Surrogate-model predictions

Compound, Space group, System, Theory, Result
beta-gallium oxide, C2/m, Mn–Cu defect pair (Mn_{Ga}–Cu_{i}), estimated HSE06, binding energy E_b (isolated defects minus complex) for Mn_{Ga} (q = -1) + Cu_{i} (q = +1) → (Mn_{Ga}–Cu_{i}) (q = 0) 0.75 eV
zinc-blende ZnTe, -, vacancy–Co defect pair (V_{Te}–Co_{i}), ML-predicted HSE06, binding energy E_b (isolated defects minus complex) for V_{Te} (q = 0) + Co_{i} (q = 0) → (V_{Te}–Co_{i}) (q = 0) 0.8 eV
wurtzite AlN, P63mc, Zr on Al's site next to interstitial Cr, estimated HSE06, binding energy E_b (isolated defects minus complex) for E_F at midgap -0.2 eV
theta-alumina, -, Li–Y defect pair (Li_{Al}–Y_{Al}), ML-HSE06, binding energy E_b (isolated defects minus complex) for Li_{Al} (q = 0) + Y_{Al} (q = 0) → (Li_{Al}–Y_{Al}) (q = 0) 0.53 eV
zinc-blende gallium phosphide, F-43m, Zr–Cr defect pair (Zr_{Ga}–Cr_{i}), surrogate HSE06, binding energy E_b (isolated defects minus complex) for Zr_{Ga} (q = +1) + Cr_{i} (q = 0) → (Zr_{Ga}–Cr_{i}) (q = +1) 0.53 eV
ferroelectric orthorhombic hafnium oxide, -, As–F defect pair (As_{O}–F_{i}), ML-HSE06, binding energy E_b (isolated defects minus complex) for As_{O} (q = +5) + F_{i} (q = -1) → (As_{O}–F_{i}) (q = +4) 2.24 eV
cubic diamond (carbon), -, Ga–N defect pair (Ga_{C}–N_{i}), surrogate HSE06, binding energy E_b (isolated defects minus complex) for neutral pair from neutral constituents 2.78 eV
zinc-blende aluminum arsenide, F-43m, B–Si defect pair (B_{Al}–Si_{Al}), estimated HSE06, binding energy E_b (isolated defects minus complex) for neutral pair from neutral constituents -0.01 eV
zinc-blende SiGe, -, "As–C defect pair (As_{Ge}–C_{Ge}), an ordered alloy", ML-predicted HSE06, binding energy E_b (isolated defects minus complex) for As_{Ge} (q = +1) + C_{Ge} (q = 0) → (As_{Ge}–C_{Ge}) (q = +1) -0.07 eV
4H-silicon carbide, P63mc, Cu–O defect pair (Cu_{i}–O_{i}), surrogate HSE06, binding energy E_b (isolated defects minus complex) for Cu_{i} (q = +1) + O_{i} (q = -2) → (Cu_{i}–O_{i}) (q = -1) 1.55 eV
wurtzite ZnO, P63mc, Cu on Zn's site next to Cu on Zn's site, ML-estimated HSE06, binding energy E_b (isolated defects minus complex) for Cu_{Zn} (q = 0) + Cu_{Zn} (q = 0) → (Cu_{Zn}–Cu_{Zn}) (q = 0) 0.19 eV
alpha-quartz silica, -, P–Sc defect pair (P_{O}–Sc_{Si}), ML-predicted HSE06, binding energy E_b (isolated defects minus complex) for P_{O} (q = +1) + Sc_{Si} (q = -1) → (P_{O}–Sc_{Si}) (q = 0) 1.86 eV